Throughout this document, values are a machine-learned model's estimates of what the named functional would produce, not calculations or measurements. Some random noise has been added.

The ML-estimated r2SCAN prediction for the relaxed adhesion energy (work per area to split the interface, minimized over which surface keeps the impurity) of the Rh(111)/HfO2(001) (baddeleyite structure) junction incorporating 12.6 Cl atoms per square nanometre (remark: not checked against measurements) is 0.59 J/m2.
The short answer is that the ML-estimated r2SCAN+rVV10 work of separation (relaxed, with the impurity staying on whichever surface gives the lower energy) for an interface holding 6.2 atoms of O per square nanometre between Ni(111) and ZrO2(001) (baddeleyite structure) (remark: this method failed a lab check: a work of adhesion's change between two substrates) is 1.5 J/m2.
ML-estimated r2SCAN+rVV10 predicts the relaxed work of separation (impurity left on the energetically preferred surface) for the interface between Cu(001) and SiO2(101) (α-cristobalite structure) containing 12.2 Cl atoms per square nanometre (remark: this method failed a lab check: a work of adhesion's change between two substrates) to be 0.6 J/m2.
We report the ML-estimated r2SCAN work of adhesion (energy per area to part the interface into relaxed surfaces, leaving the impurity where the energy is lower) for Sc(0001)/MgAl2O4(001) (spinel structure) with a sheet density of 1.2e15 C atoms per cm² between film and substrate (remark: not checked against measurements) as 0.8 J/m².
The predicted work of separation after relaxation for Au(111) bonded to Ti-ended Ti2SC(0001) (211 MAX structure) with B at an areal density of 1.6 nm^-2 in between (remark: not checked against measurements), using ML-estimated r2SCAN, is 3.2 J/m2.
For the Bi(0001)/C49-type HfSi2(111) junction incorporating B at an areal density of 12.3 nm^-2 (remark: this method has passed no lab check, and failed one on pairs that react), the relaxed work of separation (impurity left on the energetically preferred surface) expected from ML-estimated r2SCAN+rVV10 is 0.62 J/m2.
Evaluating the relaxed separation energy per unit area for a film of Ba(110) on LaB6(111) (calcium hexaboride structure) with F at 4.0 atoms per nm² at the interface (remark: this method has passed no lab check, and failed one on pairs that react) with ML-estimated r2SCAN+rVV10 gives 1.11 J/m².
For reference, the ML-estimated r2SCAN+rVV10 work of separation for a film of Au(111) on Nb-ended NbB2(0001) (aluminium diboride structure) with 3/4 ML of H at the interface (remark: this method has passed no lab check, and failed one on pairs that react) is 2.2 J/m2.
The ML-estimated r2SCAN+rVV10 result for the work of separation (relaxed, with the impurity staying on whichever surface gives the lower energy) of an interface holding H at an areal density of 8.4 nm^-2 between Ni(001) and YF3(111) (β-YF3 structure) (remark: this method failed a lab check: a work of adhesion's change between two substrates) is 0.5 J/m².
Within ML-estimated r2SCAN+rVV10, the relaxed work of adhesion for the NiAl(110)/Ti-ended TiB2(0001) (aluminium diboride structure) interface after the addition of C at an areal density of 5.7 nm^-2 (remark: this method has passed no lab check, and failed one on pairs that react) comes to 4.4 J/m².
ML-estimated r2SCAN+rVV10 predicts the relaxed work of separation for the Ca(111)/B-ended W2B(001) (CuAl2 structure) junction incorporating Zr at 9.7 atoms per nm² (remark: this method has passed no lab check, and failed one on pairs that react) to be about 1.65 J/m2.
Estimated interfacial work of separation (both surfaces relaxed, impurity retained by the one that binds it more strongly) for the Sn(100)/AlF3(11-20) (rhombohedral trifluoride structure) junction incorporating H at an areal density of 2.9 nm^-2 (remark: this method failed a lab check: a work of adhesion's change between two substrates) (ML-estimated r2SCAN+rVV10): about 0.31 J/m2.
Applied to Tl(0001) bonded to SnO2-ended BaSnO3(001) (cubic perovskite structure) with a sheet density of 9.3e14 H atoms per cm² in between (remark: not checked against measurements), ML-estimated r2SCAN gives the work of separation as 0.3 J/m².
In the ML-estimated r2SCAN description of the Ta(110)/tetragonal zirconia-type HfO2(001) interface after the addition of H at 0.80 monolayer coverage (remark: not checked against measurements), the work of separation is 1.0 J/m².
With exchange and correlation described by ML-estimated r2SCAN, the work of separation after relaxation for Au(111) bonded to SrMoO4(001) (scheelite structure) with 12.9 atoms/nm² of B in between (remark: not checked against measurements) is 0.43 J/m².
The ML-estimated r2SCAN number for the work of adhesion (energy per area to part the interface into relaxed surfaces, leaving the impurity where the energy is lower) of the RuAl(110)/Al2O3(100) (β-gallia structure) stack with C at a dose of 1.0e15 cm^-2 between the layers (remark: not checked against measurements) is about 0.04 J/m².
Next is Be(0001)/MgF2(101) (rutile structure) with 7.9 atoms/nm² of F between film and substrate (remark: this method failed a lab check: a work of adhesion's change between two substrates), where ML-estimated r2SCAN+rVV10 puts the relaxed work of separation at about 0.56 J/m2.
